About these data: all values are estimated by a machine-learned model of the named method and are neither calculated nor measured. Some random noise has been added.

Evaluating the association energy for neutral defects (positive means attraction) for the Mo_Si–Ti_i center in silicon-I with ML-estimated HSE gives about 2.5 eV.
Modelling NiAl(110) deposited over Mg impurities at 5.5e14 cm⁻² on baddeleyite-structured HfO₂(111) (remark: this method failed a lab check: a work of adhesion's change between two substrates) with ML-estimated r²SCAN+rVV10, one finds that the relaxed work of separation (impurity left on the energetically preferred surface) is about 1.4 J/m^2.
The ML-estimated r²SCAN+rVV10 interfacial work of separation (both surfaces relaxed, impurity retained by the one that binds it more strongly) for the Nb(110)/SrO-terminated SrTiO₃(001) boundary decorated with N at a dose of 5.9e14 cm^-2 (remark: this method failed a lab check: a work of adhesion's change between two substrates) is 1.4 J/m^2.
Our ML-estimated r²SCAN estimate of the minimum segregation energy (interface minus semiconductor interior, at the most favourable site) for an interstitial W atom at the interface between Sn (white tin) and Si(110) (remark: an idealized interface) is -0.9 eV.
ML-estimated HSE predicts the E_bind (neutral pair from neutral constituents, positive = bound) for Cr_i–H_S in zinc-blende ZnS (F-43m) to be 2.4 eV.
The ML-estimated r²SCAN result for the segregation energy (minimum dopant energy over interface sites minus its energy within the semiconductor) of Ge occupying one Si site at the buried interface of BaGe-covered Si(111) (remark: an idealized interface) is -0.17 eV.
At the ML-estimated HSE level, the incremental interstitial binding energy for diamond-cubic Ge (#227) containing an interstitial Cr atom attached to the Te3V cluster (remark: all defects neutral) is 1.3 eV.
